Crystal; Symmetry; System; Functional; Result
tetragonal SrCaSi2P4; I-4; -; ML-r2SCAN+rVV10; mean lattice thermal conductivity with one isotope of each element at 300 K by the Boltzmann equation in r2SCAN 1.7 W/(m K)
orthorhombic Ca8Sn3Sb5As2O8F3; P212121; 300 K; ML-r2SCAN; isotopically pure lattice thermal conductivity 1.6 W/(m K)
tetragonal Na2AlFe3Ag2S8; I-4; 300 K; ML-r2SCAN; isotopically pure lattice thermal conductivity 1.1 W/(m K)
triclinic Ca5SiGeN6; P1; -; ML-r2SCAN; mean lattice thermal conductivity with one isotope of each element at 300 K by the Boltzmann equation in r2SCAN 2.6 W/(m K)
monoclinic Mg3Te2S; P21/c; -; ML-r2SCAN; mean lattice thermal conductivity with one isotope of each element at 300 K by the Boltzmann equation in r2SCAN 2.4 W/(m K)
orthorhombic FeTeS; Pmn21; -; ML-r2SCAN+rVV10; mean lattice thermal conductivity with one isotope of each element at 300 K by the Boltzmann equation in r2SCAN 20 W/(m K)
tetragonal KNaTlBi; P4/nmm; -; ML-r2SCAN+rVV10; mean lattice thermal conductivity with one isotope of each element at 300 K by the Boltzmann equation in r2SCAN 0.6 W/(m K)
ZnSiSb2; I-42d; -; ML-r2SCAN+rVV10; mean lattice thermal conductivity with one isotope of each element at 300 K by the Boltzmann equation in r2SCAN 23 W/(m K)
rhombohedral YIn3(BO3)4; R32; 300 K; ML-r2SCAN; isotopically pure lattice thermal conductivity 4 W/(m K)
Rb12NbAlGe4P8S24; Cm; temperature: 300; ML-r2SCAN; mean lattice thermal conductivity with one isotope of each element at 300 K by the Boltzmann equation in r2SCAN 0.32 W/(m K)
orthorhombic Ga4GeAs2Te; C2221; temperature: 300; ML-r2SCAN; mean lattice thermal conductivity with one isotope of each element at 300 K by the Boltzmann equation in r2SCAN 15 W/(m K)
triclinic Sr3BeZn2Se3O3; P-1; 300 K; ML-r2SCAN; isotopically pure lattice thermal conductivity 2.4 W/(m K)
trigonal HgO; P3m1; 300 K; ML-r2SCAN; isotopically pure lattice thermal conductivity 4 W/(m K)
cubic BP; F-43m; 300 K; ML-r2SCAN; isotopically pure lattice thermal conductivity 323 W/(m K)
orthorhombic Ge2SeSO8; Cmc21; 300 K; ML-r2SCAN; isotopically pure lattice thermal conductivity 2.6 W/(m K)
orthorhombic GdLa2O4I; Pnnm; 300 K; ML-r2SCAN; isotopically pure lattice thermal conductivity 3 W/(m K)
trigonal K2SnAs2S6; P-3; 300 K; ML-r2SCAN+rVV10; isotopically pure lattice thermal conductivity 1.5 W/(m K)
cubic Sc3In5O12; Ia-3d; -; ML-r2SCAN; mean lattice thermal conductivity with one isotope of each element at 300 K by the Boltzmann equation in r2SCAN 1.4 W/(m K)
tetragonal Cs4GeSi3; P41; 300 K; ML-r2SCAN; isotopically pure lattice thermal conductivity 0.28 W/(m K)
triclinic Cu2BeSnSeS3; P1; temperature: 300; ML-r2SCAN; mean lattice thermal conductivity with one isotope of each element at 300 K by the Boltzmann equation in r2SCAN 7 W/(m K)
trigonal Cs2Al2Sb2O7; P-3m1; -; ML-r2SCAN; mean lattice thermal conductivity with one isotope of each element at 300 K by the Boltzmann equation in r2SCAN 2.6 W/(m K)
trigonal SrAlPO5; P3221; 300 K; ML-r2SCAN; isotopically pure lattice thermal conductivity 2.2 W/(m K)
orthorhombic ZnSiN2; Pna21; 300 K; ML-r2SCAN; isotopically pure lattice thermal conductivity 56 W/(m K)
MgSe; Im-3; at 300 K; ML-r2SCAN+rVV10; isotopically pure lattice thermal conductivity 8 W/(m K)
orthorhombic Mg3Zn4Cd2Se6S3; Cmmm; 300 K; ML-r2SCAN+rVV10; isotopically pure lattice thermal conductivity 4 W/(m K)
ZnAs2; P41212; at 300 K; ML-r2SCAN+rVV10; isotopically pure lattice thermal conductivity 11 W/(m K)
hexagonal Al4SiO4; P63mc; 300 K; ML-r2SCAN; isotopically pure lattice thermal conductivity 24 W/(m K)
cubic Ca2AgSb; Fm-3m; 300 K; ML-r2SCAN+rVV10; isotopically pure lattice thermal conductivity 1.6 W/(m K)
KCuThSe3; Cmcm; temperature: 300; ML-r2SCAN+rVV10; mean lattice thermal conductivity with one isotope of each element at 300 K by the Boltzmann equation in r2SCAN 1.6 W/(m K)
orthorhombic Mg4Si3GeSb4As4; I212121; 300 K; ML-r2SCAN; isotopically pure lattice thermal conductivity 8 W/(m K)
tetragonal TaO(PO4); -; 300 K; ML-r2SCAN; isotopically pure lattice thermal conductivity 11 W/(m K)
orthorhombic NaInGa2Cl8; Cmce; 300 K; ML-r2SCAN+rVV10; isotopically pure lattice thermal conductivity 0.4 W/(m K)